* monoclinic ScNbO4 (010) on an orthorhombic BaMgF4 (010) substrate: ML-r2SCAN+rVV10 d_min (film–substrate) 2.22 Å
* orthorhombic LaYO3 (100) on a cubic Ge (110) substrate, lattice match 2: ML-r2SCAN+rVV10 d_min (film–substrate) 1.89 Å
* hexagonal Mg (0001) on a cubic PtP2 (110) substrate: ML-r2SCAN+rVV10 d_min (film–substrate) 2.48 Å
* face-centered cubic Pt (100) on a cubic PbS (100) substrate, lattice match 2: ML-r2SCAN+rVV10 d_min (film–substrate) 2.32 Å
* B3 AlSb (111)B on a Co2Si-type Ni2Ge (001) substrate: ML-r2SCAN+rVV10 d_min (film–substrate) 2.30 Å
* P63mc ZnO(11-20) on Fm-3m MnO(100): ML-r2SCAN+rVV10 d_min (film–substrate) 2.07 Å
* cubic GaP (110) on a hexagonal Y5Ge3 (0001) substrate: ML-r2SCAN+rVV10 d_min (film–substrate) 2.61 Å
* rhombohedral As (0001) on a cubic AlP (100) substrate: ML-r2SCAN+rVV10 d_min (film–substrate) 2.37 Å